Properties predicted by machine learning for materials that may not exist (not simulated directly):

## ZnCa2H6 [P-3m1]
ML-DFT (r2SCAN) results
mh: 0.45 mₑ

## S17H19NO2 [P2_1]
ML-r²SCAN+rVV10 results
mh: 11.6 mₑ

## Sr2BiF [Cmce]
ML-r²SCAN+rVV10 results
mh: 0.41 mₑ

## V3ZnO7 [P-1]
ML-DFT (r2SCAN) results
mh: 6.2 mₑ

## Nb2Sr4TeO12 [R3m]
ML-DFT (r2SCAN) results
mh: 3.4 mₑ

## TaLi7O6 [P-1]
ML-r²SCAN, averaged at 300 K, over all directions results
average effective mass of holes: 3.3 mₑ

## GeGaCl5 [C2/c]
ML-r²SCAN+rVV10 results
mh: 2.95 mₑ

## NpSrRb2S4 [P2/m]
ML-r²SCAN+rVV10 results
mh: 1.84 mₑ

## DyBS3 [Pna21]
ML-DFT (r2SCAN) results
mh: 2.43 mₑ

## CuBF5 [P2_1/m]
ML-DFT (r2SCAN) results
mh: 15.8 mₑ

## Ba2HfSe2S2 [I4/mmm]
ML-r²SCAN+rVV10 results
mh: 0.86 mₑ

## C16H17NO4S2 [P-1]
ML-r²SCAN+rVV10 results
mh: 10.1 mₑ

## SnInLiO4 [Imma]
ML-r²SCAN+rVV10 results
mh: 2.67 mₑ

## BaLaV2O6 [P1]
ML-r²SCAN+U results
mh: 3.9 mₑ

## FeGaTl2S4 [I-4]
ML-DFT (r2SCAN) results
mh: 1.41 mₑ

## Ge3ZrO8 [P3221]
ML-DFT (r2SCAN) results
mh: 11.6 mₑ

## Mg3TeO6 [R-3]
ML-DFT (r2SCAN) results
mh: 5.7 mₑ

## Ni6H8N2S6 [P-1]
ML-r²SCAN+rVV10 results
mh: 2.52 mₑ

## UTl2RbI6 [R3]
ML-r²SCAN+U+rVV10 results
mh: 17.8 mₑ

## C2H8AgNaO6P2 [P-1]
ML-r²SCAN+rVV10 results
mh: 5.4 mₑ

## MgTl3Li3Cl8 [Imm2]
ML-r²SCAN+rVV10 results
mh: 1.01 mₑ

## C10H8Br2N2O2 [Cc]
ML-r²SCAN+rVV10 results
mh: 5.9 mₑ

## RhFrCs2F6 [Fm-3m]
ML-DFT (r2SCAN) results
mh: 42 mₑ

## SrNa4Si2Te6 [C2]
ML-r²SCAN+rVV10 results
mh: 1.68 mₑ

## Ag2FeSiSe4 [I-42m]
ML-DFT (r2SCAN) results
mh: 2.74 mₑ

## SiTeO5 [Cmc21]
ML-r²SCAN+rVV10 results
mh: 3.7 mₑ

## PbCaNa2Br6 [P2_1]
ML-r²SCAN+rVV10 results
mh: 2.75 mₑ

## In2Al3As5 [P21/c]
ML-DFT (r2SCAN) results
mh: 0.57 mₑ

## NiThH6 [R-3m]
ML-DFT (r2SCAN) results
mh: 0.48 mₑ

## C16H12N2Se3 [P-1]
ML-r²SCAN+rVV10 results
mh: 5.1 mₑ

## Li3LuBi2Se3S3 [C2/m]
ML-DFT (r2SCAN) results
mh: 0.52 mₑ

## KTh(SO4)2·H2O [P2_1/m]
ML-r²SCAN+U results
mh: 13.6 mₑ